Estimated by a model fitted to DFT

With ML-r2SCAN, we obtain for interstitial Ca diffusion in Sc2O3 (Ia-3) (bixbyite, charge +2) a rate-limiting migration barrier of 1.83 eV.
Calculations on Be_i(+2) in GaSb (F-43m) (zinc-blende) with ML-HSE06 yield a migration energy of 0.59 eV.
With ML-estimated r2SCAN, we obtain for O-site Se with an adjacent O vacancy, q = 0 in ZrO2 (tetragonal) a migration enthalpy of 3.64 eV.
Calculations on As_O bound to a nearest-neighbour O vacancy in the +1 charge state in hafnon, HfSiO4 with surrogate r2SCAN yield a hopping barrier for long-range diffusion of 2.88 eV.
Calculations on diffusing Cu interstitials in charge state -1 in Si (diamond-cubic) with ML-estimated r2SCAN yield a hopping barrier for long-range diffusion of 0.51 eV.
Calculations on Ge(Ca) diffusing via V(Ca) carrying total charge 0 in fluorite CaF2 with estimated r2SCAN yield a migration energy of 2.03 eV.
Calculations on Bi on interstitial sites in charge state +1 in WSe2 (bulk 2H) with estimated HSE06 yield a migration barrier of 1.42 eV.
Calculations on interstitial vanadium diffusion in 4H-SiC (P63mc) (3+ charge state) with estimated r2SCAN meta-GGA yield a migration barrier of 2.86 eV.
With ML-r2SCAN, we obtain for interstitial Ti diffusion in GaN (P63mc) (wurtzite, charge +1) an activation energy for migration of 1.78 eV.
Calculations on vanadium interstitial migration in rhombohedral TaLiO3 (net charge +5) with ML-DFT-r2SCAN yield a migration barrier of 3.16 eV.
Calculations on the Cl_As–V_As complex with charge -1 in zinc-blende GaAs with ML-HSE06 yield a migration enthalpy of 2.73 eV.
With surrogate r2SCAN, we obtain for Ta on interstitial sites in charge state +4 in zinc-blende ZnSe a migration energy of 1.66 eV.
With ML-predicted HSE06, we obtain for interstitial Ge with charge +2 in orthorhombic YF3 a kinetic barrier to long-range diffusion of 1.45 eV.
With ML-estimated r2SCAN, we obtain for the interstitial C atom [0] in AlN (P63mc) (wurtzite) a long-range migration barrier of 1.72 eV.
Calculations on Co_i in charge state +3 in BN (zinc-blende) with ML-estimated r2SCAN yield an energy barrier for diffusion (excluding formation) of 3.11 eV.
Calculations on the O_Ni-V_Ni pair in Ni (Fm-3m) (fcc) with surrogate r2SCAN yield a migration barrier of 1.04 eV.
Calculations on interstitially diffusing Pd in the +2 charge state in Si2N2O (orthorhombic) with ML-HSE06 yield a migration barrier of 0.56 eV.
Calculations on P migration by the interstitial mechanism in Al2O3 (R-3c) (corundum, charge +1) with ML-estimated r2SCAN yield a hopping barrier for long-range diffusion of 1.84 eV.
Calculations on the interstitial Cr atom in the +1 charge state in SnO (tetragonal) with ML-predicted r2SCAN yield a kinetic barrier to long-range diffusion of 0.72 eV.
With estimated r2SCAN, we obtain for migration of interstitial tin in ZnTe (F-43m) (zinc-blende, charge 0) an activation energy for migration of 0.79 eV.
Calculations on interstitial vanadium diffusion in zinc-blende cadmium telluride (No. 216) (+4 charge state) with surrogate r2SCAN meta-GGA yield a migration barrier of 1.29 eV.
With ML-estimated HSE06, we obtain for B_i, q = -1 in GeO2 (α-quartz) a migration barrier of 2.25 eV.
With estimated r2SCAN, we obtain for As_N with a neighbouring V_N carrying total charge +3 in Si3N4 (P63/m) (β-phase) a kinetic barrier to long-range diffusion of 3.76 eV.
With ML-r2SCAN, we obtain for the -1 state of Co on interstitial sites in MgO (Fm-3m) (rock-salt) a kinetic barrier to long-range diffusion of 0.61 eV.